Estimates, from a fitted model

For each compound: ML-estimated bulk modulus B [gigapascals]; ML-estimated hardness [GPa]; ML-estimated thermal conductivity [W/(m K)]
scandium tin carbide Sc2SnC | 102, 4.03, 23.7
iron nickel oxide FeNiO2 | 162, 5.1, 10.8
V-Mo compound VMo2 | 238, 5.1, 103
Ru0.85Pd0.15 | 288, 3.12, 76
nickel titanium hydride NiTiH6 | 69, 4.28, 10.0
Ca2TeSeO8 | 86, 3.41, 2.74
magnesium antimonide MgSb2 | 34.5, 2.08, 3.30
SiPd4 | 176, 5.01, 35.9
Nd12CuGe4O26 | 129, 8.5, 1.98
HfGaCo1.98Ir0.02 | 179, 8.9, 24.7
manganese iron sulfide MnFeS | 84, 3.96, 3.70
Hf7Sn3Ge2C2 | 151, 3.60, 21.4
AlSiMo | 175, 8.9, 13.5
cesium sodium manganese oxide Cs4Na2Mn2O7 | 43.0, 3.16, 1.05
monoclinic Sc2Sb3N7 (No. 15) | 94, 6.8, 7.3
aluminum gallium antimonide Al0.03Ga0.97Sb | 56, 4.32, 16.6
F2 | 4.01, 0.52, 2.33
sodium lithium gallium hydride Na3LiGaH7 | 23.7, 2.46, 2.02
Ti0.05Zr0.95SiS | 139, 7.0, 21.9
MnAgO2 | 120, 5.4, 3.67
MoGeO4 | 221, 13.9, 7.6
Al2Fe3Ge3S12 | 45.3, 3.71, 1.96
barium strontium aluminum hydride BaSr2Al2H12 | 40.9, 3.90, 2.72
NiSb1.95Bi0.05O4 | 59, 3.30, 2.52